Neural-network predictions for known or invented materials (not first-principles results).

[an ML model of the study of a defect (r²SCAN, against HSE06's band edges)] HfO2 [P21/c], Ru_Hf (remark: further charges may be stable): defect formation energy for a midgap Fermi level, minimized over the allowed atomic chemical potentials = 1.67 eV
[ML-r²SCAN with HSE06 band edges] AlS [I4/mmm], V_Al, growth conditions most conducive to defect formation (remark: further charges may be stable): defect formation energy with E_F halfway between the VBM and CBM = 0.73 eV
[ML-r²SCAN with HSE06 band edges] Li6Ba2SrTe6 [R-3], Cd_i, growth conditions most conducive to defect formation (remark: further charges may be stable): defect formation energy with E_F halfway between the VBM and CBM = 1.64 eV
[an ML model of the study of a defect (r²SCAN, against HSE06's band edges)] BaV8O21 [P-1], Pt_V (remark: further charges may be stable): defect formation energy for a midgap Fermi level, minimized over the allowed atomic chemical potentials = 2.19 eV
[ML-r²SCAN with HSE06 band edges] Hg8P2Se7 [P2221], F_Se, growth conditions most conducive to defect formation (remark: further charges may be stable): defect formation energy with E_F halfway between the VBM and CBM = 0.45 eV
[ML-r²SCAN with HSE06 band edges] ordered MgSe0.0625S0.9375 [I-43m], V_S, growth conditions most conducive to defect formation (remark: further charges may be stable): defect formation energy with E_F halfway between the VBM and CBM = 1.15 eV
[ML-r²SCAN with HSE06 band edges] BaPd2S4 [P21/m], Sb_S, growth conditions most conducive to defect formation (remark: further charges may be stable): defect formation energy with E_F halfway between the VBM and CBM = 1.44 eV
[ML-r²SCAN+rVV10 with HSE06 band edges] SnIrSe [P21/m], Ir_Se, growth conditions most conducive to defect formation (remark: further charges may be stable): defect formation energy with E_F halfway between the VBM and CBM = 2.25 eV
[an ML model of the study of a defect (r²SCAN, against HSE06's band edges)] Ag2CuPO4 [P1], Ba on Cu's site (remark: further charges may be stable): defect formation energy for a midgap Fermi level, minimized over the allowed atomic chemical potentials = 2.71 eV
[ML-r²SCAN with HSE06 band edges] Ga2Al2Sc2O9 [Pbam], Ga_Sc, growth conditions most conducive to defect formation (remark: further charges may be stable): defect formation energy with E_F halfway between the VBM and CBM = 0.50 eV
[an ML model of the study of a defect (r²SCAN+rVV10, against HSE06's band edges, with one trapped carrier's self-interaction removed)] ZnP2I [P21/c], Ti on P's site (remark: further charges may be stable): defect formation energy for a midgap Fermi level, minimized over the allowed atomic chemical potentials = 2.53 eV
[ML-r²SCAN+rVV10 with HSE06 band edges] Sr3AlSb3 [Cmce], S_Sr, growth conditions most conducive to defect formation (remark: further charges may be stable): defect formation energy with E_F halfway between the VBM and CBM = 2.56 eV
[ML-r²SCAN+rVV10 with HSE06 band edges] ordered BaSe0.25S0.75 [P2/m], S_Ba, growth conditions most conducive to defect formation (remark: further charges may be stable): defect formation energy with E_F halfway between the VBM and CBM = 2.31 eV
[ML-r²SCAN+rVV10 with HSE06 band edges] CsNaTlSb [R3m], Fe_Sb, growth conditions most conducive to defect formation (remark: further charges may be stable): defect formation energy with E_F halfway between the VBM and CBM = 2.04 eV
[ML-r²SCAN+rVV10 with HSE06 band edges] SrTe [Fm-3m], Cu_i, growth conditions most conducive to defect formation (remark: further charges may be stable): defect formation energy with E_F halfway between the VBM and CBM = 1.47 eV
[ML-r²SCAN+rVV10 with HSE06 band edges] K3NbS4 [Pnma], Hg_i, growth conditions most conducive to defect formation (remark: further charges may be stable): defect formation energy with E_F halfway between the VBM and CBM = 1.68 eV
[ML-r²SCAN with HSE06 band edges] Ba3Te2O9 [P63/mmc], K_Ba, growth conditions most conducive to defect formation (remark: further charges may be stable): defect formation energy with E_F halfway between the VBM and CBM = 0.41 eV
[ML-r²SCAN+rVV10 with HSE06 band edges] ZnTe [P63mc], Gd_Zn, growth conditions most conducive to defect formation (remark: further charges may be stable): defect formation energy with E_F halfway between the VBM and CBM = 1.59 eV
[ML-r²SCAN+rVV10 with HSE06 band edges] BeCd2Te2Se [Cmc21], Ge_Cd, growth conditions most conducive to defect formation (remark: further charges may be stable): defect formation energy with E_F halfway between the VBM and CBM = 0.88 eV
[ML-r²SCAN+rVV10 with HSE06 band edges] NaYTe2 [Fd-3m], V_Na, growth conditions most conducive to defect formation (remark: further charges may be stable): defect formation energy with E_F halfway between the VBM and CBM = 0.29 eV
[ML-r²SCAN with HSE06 band edges] MgCd2O3 [Imm2], Cd_Mg, growth conditions most conducive to defect formation (remark: further charges may be stable): defect formation energy with E_F halfway between the VBM and CBM = 0.15 eV
[ML-r²SCAN with HSE06 band edges] Ca2LaNbO6 [R3], Zr_Nb, growth conditions most conducive to defect formation (remark: further charges may be stable): defect formation energy with E_F halfway between the VBM and CBM = -0.70 eV
[ML-r²SCAN with HSE06 band edges] RuIn3 [P42/mnm], Ge_In, growth conditions most conducive to defect formation (remark: further charges may be stable): defect formation energy with E_F halfway between the VBM and CBM = 0.13 eV
[ML-r²SCAN with HSE06 band edges] NaSi [C2/c], interstitial H, in the growth that favours it most (remark: further charges may be stable): defect formation energy with E_F halfway between the VBM and CBM = 1.30 eV